Properties predicted by machine learning for materials that may not exist (not first-principles results)

[ML-HSE06] Ba₅Ga₆O₁₄ (P6₃22, #182): predicted smallest direct gap including spin–orbit coupling (SOC) = 4.6 eV
[ML-r²SCAN+rVV10] Cd(AlF4)Br (C2/m): predicted smallest direct gap including spin–orbit coupling (SOC) = 3.5 eV
[ML-HSE06] KLiTeBr₆ (P312, #149): predicted smallest direct gap including spin–orbit coupling (SOC) = 2.8 eV
[ML-HSE06] Rb4K2SbAs (P-6m2): predicted smallest direct gap including spin–orbit coupling (SOC) = 0.5 eV
[ML-HSE06] Cs₄Na₂BiSb (P6̄m2, #187): predicted smallest direct gap including spin–orbit coupling (SOC) = 0.4 eV
[ML-r²SCAN+rVV10] Rb₃SbS₃ (P2₁3, #198): predicted smallest direct gap including spin–orbit coupling (SOC) = 3.0 eV
[ML-GW (G₀W₀@r²SCAN)] magnesium titanate (R3c, #161): predicted smallest direct gap including spin–orbit coupling (SOC) = 5.7 eV
[ML-r²SCAN+rVV10] RbAuBr₂O (I4/mmm, #139): predicted smallest direct gap including spin–orbit coupling (SOC) = 1.1 eV
[ML-HSE06] MgZnSnSe₄ (I4̄, #82): predicted smallest direct gap including spin–orbit coupling (SOC) = 2.1 eV
[ML-r²SCAN+rVV10] Cs₉Tl₆Br₁₁Cl₂₂ (P1, #1): predicted smallest direct gap including spin–orbit coupling (SOC) = 1.6 eV
[ML-HSE06] Fr₂LiLa₃F₁₂ (R3̄m, #166): predicted smallest direct gap including spin–orbit coupling (SOC) = 8.5 eV
[ML-HSE06] Na2OsF7 (P1): predicted smallest direct gap including spin–orbit coupling (SOC) = 3.4 eV
[ML-r²SCAN] Na₂PtTeO₆ (P3̄1c, #163): predicted smallest direct gap including spin–orbit coupling (SOC) = 2.7 eV
[ML-HSE06] cadmium phosphate (P2₁/c, #14): predicted smallest direct gap including spin–orbit coupling (SOC) = 4.4 eV
[ML-r²SCAN+rVV10] Sr5Sn2N6 (Pbam): predicted smallest direct gap including spin–orbit coupling (SOC) = 1.1 eV
[ML-HSE06] Fr2MnCl4 (P21/c): predicted smallest direct gap including spin–orbit coupling (SOC) = 5.2 eV